# ML estimates for materials that may not exist (not first-principles results)

| crystal | space group | case | functional | remark | result |
|---|---|---|---|---|---|
| Ti<sub>9</sub>In<sub>4</sub>C<sub>6</sub>(01-12) slab | P-3m1, no. 164 | - | ML-r2SCAN meta-GGA | - | surface formation energy 1.70 J/m² |
| Au(111) on a LaGaO<sub>3</sub>(120) (orthorhombic perovskite type) substrate | - | - | ML-r2SCAN+rVV10 with HSE06 band edges | - | electron Schottky barrier 2.99 eV |
| Sr<sub>2</sub>Ag<sub>4</sub>AlSn<sub>3</sub>(100) slab | P-4m2, no. 115 | - | ML-r2SCAN meta-GGA | - | work function Φ 3.89 eV |
| TlPO3 | P-421c | - | ML-r2SCAN meta-GGA | - | hole effective mass 2.00 m_0 |
| SrNi2 | R-3m | - | ML-r2SCAN meta-GGA | - | estimated energy band gap 0.00 eV |
| SrNbO2N | I4cm | - | ML-r2SCAN meta-GGA | - | conduction-band effective mass 0.49 m_0 |
| interface between a-Al<sub>0.5</sub>Si<sub>0.5</sub>O<sub>1.07</sub>N<sub>0.46</sub> and GaN | - | - | ML-r2SCAN with hybrid band edges | a learned potential made the glass; this method failed a lab check | ΔE<sub>c</sub> (insulator relative to the semiconductor) 2.92 eV |
| In<sub>0.8125</sub>Ga<sub>0.1875</sub>As<sub>0.3125</sub>P<sub>0.6875</sub>/Mg<sub>0.625</sub>Zn<sub>0.375</sub>Se heterojunction, (001) orientation, at the in-plane lattice constant of InP | - | - | ML-HSE06 + spin-orbit coupling | this method failed a lab check | conduction band offset (second layer relative to the first layer) 0.69 eV |
| SrO/Al<sub>2</sub>O<sub>3</sub>-doped ZnO glass (16.8 mol% SrO and 5.3 mol% Al<sub>2</sub>O<sub>3</sub>) | - | - | ML-r2SCAN+rVV10 | a learned potential made the glass | formation energy E<sub>f</sub> -2.00 eV atom⁻¹ |
| Ta<sub>3</sub>Al<sub>2</sub>C(100) (P4<sub>1</sub>32)/Al<sub>2</sub>TiO<sub>5</sub>(010) (Cmcm) interface | - | - | ML-r2SCAN+rVV10 with HSE06 band edges | this method failed a lab check | electron Schottky barrier 0.52 eV |
| LaZrAs<sub>2</sub>(11-20) slab | R-3m, no. 166 | - | ML-r2SCAN meta-GGA | - | surface formation energy 0.97 J/m² |
| β-Ga<sub>1.25</sub>Al<sub>0.75</sub>O<sub>3</sub>/β-Ga<sub>1.5</sub>In<sub>0.5</sub>O<sub>3</sub> heterojunction, (001) orientation, at the in-plane lattice constant of β-Al<sub>0.75</sub>In<sub>0.5</sub>Ga<sub>0.75</sub>O<sub>3</sub> | - | - | an ML model of a dielectric-dependent hybrid + spin-orbit coupling | this method failed a lab check | valence band offset (first layer relative to the second layer) -0.07 eV |
| AsO<sub>2</sub> (arsenic dioxide) | P2<sub>1</sub>/c, no. 14 | oxygen vacancy | ML-HSE06 hybrid DFT | further charges may be stable | (0/+) thermodynamic transition level above the valence band edge 1.28 eV |
| In3S4 | R-3m | (0001) surface | an ML model of the study of adsorption in HSE06+D4 (starting from r2SCAN's structures) | - | ΔE<sub>ads</sub>(CO) at the HSE06-D4 level -0.20 eV |
| YbBi<sub>2</sub>(041) slab | Cmcm, no. 63 | - | ML-r2SCAN meta-GGA | - | surface formation energy 0.51 J/m² |
| Pb<sub>2</sub>MnMoO<sub>6</sub> | P2<sub>1</sub>/c, no. 14 | - | ML-r2SCAN+U | - | hole effective mass 1.36 m_0 |
| amorphous Si73Al20Y7 oxynitride with 40% N | - | - | ML-HSE06 hybrid DFT | a learned potential made the glass | estimated electronic band gap taking tail states into account 4.49 eV |
| Ba2HfPoO6 | Imma | (101) surface | ML-r2SCAN meta-GGA | - | E<sub>vac</sub> − E<sub>VBM</sub> 4.04 eV |
| monolayer PdS2 on HfSiS | - | - | ML-r2SCAN+rVV10 with HSE06 band edges | this method failed a lab check | electron Schottky barrier 0.76 eV |
| P63/mmc BaAgSb(0001) on P-3m1 La2O3(0001) | - | - | ML-r2SCAN+rVV10 with HSE06 band edges | - | valence band offset (film relative to the substrate) 4.68 eV |
| LuMnIn<sub>2</sub>Te<sub>3</sub>(10-14) slab | R-3m, no. 166 | - | ML-r2SCAN meta-GGA | - | work function Φ 4.10 eV |
| Sb4InSe7 | P-3m1 | (0001) surface | an ML model of the study of adsorption in HSE06+D4 (starting from r2SCAN+rVV10's structures) | - | ΔE<sub>ads</sub>(CO) at the HSE06-D4 level -0.14 eV |
| Ta<sub>2</sub>O<sub>5</sub>-SiO<sub>2</sub>-GeO<sub>2</sub>-La<sub>2</sub>O<sub>3</sub> glass (33.1 mol% SiO<sub>2</sub>, 29 mol% GeO<sub>2</sub> and 4.1 mol% La<sub>2</sub>O<sub>3</sub>, balance Ta<sub>2</sub>O<sub>5</sub>) | - | - | ML-r2SCAN+rVV10 | a learned potential made the glass | formation energy E<sub>f</sub> -2.80 eV atom⁻¹ |
| In impurity in Cu at T = 500 K | - | - | ML-r2SCAN meta-GGA | - | grain-boundary segregation free energy ΔG<sub>seg</sub> -0.56 eV |